Surrogate-model predictions

We ran ML-predicted r2SCAN+rVV10 on an Im-3m tungsten(110)/Pnma Ir2Si(001) junction and found that its W_sep is 4.9 J m-2.

When a Fm-3m hafnium nitride (100)/P4/mbm potassium tetrafluoroaluminate (001) junction is calculated with ML-predicted r2SCAN+rVV10 (remark: this method failed a lab check: work of separation), the W_sep is 0.2 J m-2.

We ran ML-predicted r2SCAN+rVV10 on a P63/mmc titanium silicon carbide (10-12)/Pnma platinum silicide (100) junction and found that its W_sep is 2.8 J m-2.

We ran ML-predicted r2SCAN+rVV10 on a Cmcm tantalum monoboride (001)/Pm-3m YbPd(111) junction and found that its W_sep is 3.4 J m-2.

We ran ML-predicted r2SCAN+rVV10 on a Fd-3m NdPt2(110)/P-43m copper niobium sulfide (110) junction (remark: this method failed a lab check: work of separation) and found that its W_sep is 1.8 J m-2.

When I4/mmm Y2BiO2(101) on Pbcn Mo2C(101) is calculated with ML-predicted r2SCAN+rVV10, the W_sep is 2.2 J m-2.

When a P-6m2 molybdenum phosphide (0001)/Pm-3m neodymium hexaboride (111) junction is calculated with ML-predicted r2SCAN+rVV10, the W_sep is 3.6 J m-2.

We ran ML-predicted r2SCAN+rVV10 on a P63/mmc YCuO2(10-10)/I-42d CaGeN2(110) junction and found that its W_sep is 1.5 J m-2.